{"formula": "La₄Sb₂O", "sg": "#139", "case": "neutral Sb vacancy (V_Sb), Sb-rich regime", "xc": "ML-r²SCAN", "formation energy E_f [eV]": 4.32}
{"formula": "Mg₁₀Ti₅Tc₄Ir₃", "sg": "#194", "case": "neutral Mg vacancy (V_Mg), Mg-rich regime", "xc": "ML-r²SCAN", "formation energy E_f [eV]": 1.41}
{"formula": "Ba2SrMg2", "sg": "Cmmm", "case": "neutral Mg vacancy, Mg-rich", "xc": "ML-r²SCAN", "formation energy E_f [eV]": 0.37}
{"formula": "cadmium germanium arsenide", "sg": "#122", "case": "neutral As vacancy (V_As), As-rich regime", "xc": "ML-r2SCAN+rVV10", "formation energy E_f [eV]": 1.98}
{"formula": "Ag2HgGeS4", "sg": "Pmn21", "case": "neutral Ge vacancy, Ge-rich", "xc": "ML-r²SCAN", "formation energy E_f [eV]": 3.41}
{"formula": "silver thiophosphate", "sg": "#218", "case": "neutral S vacancy (V_S), S-rich regime", "xc": "ML-r²SCAN", "formation energy E_f [eV]": 1.33}
{"formula": "Li₇FeCu₃O₈", "sg": "#163", "case": "neutral Cu vacancy (V_Cu), Cu-rich regime", "xc": "ML-r2SCAN+rVV10", "formation energy E_f [eV]": 1.69}
{"formula": "PbSnGeSe3", "sg": "P3m1", "case": "neutral Pb vacancy, Pb-rich", "xc": "ML-r2SCAN+rVV10", "formation energy E_f [eV]": 0.86}